Estimated by a model fitted to DFT

1. tetragonal MgAs4(100) deposited on M'-type GdTaO4(001): ML-predicted r2SCAN+rVV10 interface separation energy 0.6 J/m2
2. B2 TmTl(110) deposited on half-Heusler TmNiSb(110): ML-predicted r2SCAN+rVV10 (remark: this method failed a lab check: work of separation) interface separation energy 2.09 J/m2
3. cuprite Cu2O(110) deposited on tetragonal CdSnP2(101): ML-predicted r2SCAN+rVV10 interface separation energy 1.2 J/m2
4. tetragonal CoPt(001) deposited on tetragonal SrGa4(112): ML-predicted r2SCAN+rVV10 interface separation energy 3.47 J/m2
5. I4/mmm Bi2O2Te(103) on I-42d AgAlS2(101): ML-predicted r2SCAN+rVV10 interface separation energy 0.8 J/m2
6. cubic TiRu(110) deposited on zinc-blende AgI(110): ML-predicted r2SCAN+rVV10 (remark: this method failed a lab check: work of separation) interface separation energy 1.64 J/m2
7. Nb(110) on N-ended MoN(11−20) (δ-MoN structure): ML-predicted r2SCAN+rVV10 (remark: this method has passed no lab check, and failed one on pairs that react) work of interfacial separation per unit area 3.98 J/m2
8. cubic Cu3VS4(100) deposited on orthorhombic Ag2O3(010): ML-predicted r2SCAN+rVV10 interface separation energy 1.62 J/m2
9. rhombohedral RbLaSe2(0001) deposited on orthorhombic SrCaGe(100): ML-predicted r2SCAN+rVV10 interface separation energy 0.53 J/m2
10. Amm2 BaTiO3(100) on Pm-3m TlBr(110): ML-predicted r2SCAN+rVV10 interface separation energy 0.6 J/m2
11. tetragonal Nb5Ge3(110) deposited on cubic perovskite KTaO3(110): ML-predicted r2SCAN+rVV10 (remark: this method failed a lab check: work of separation) interface separation energy 1.68 J/m2
12. hexagonal Zr5Si3(10-10) deposited on tetragonal AlInP2(112) [zincblende (110)]: ML-predicted r2SCAN+rVV10 (remark: this method failed a lab check: work of separation) interface separation energy 2.54 J/m2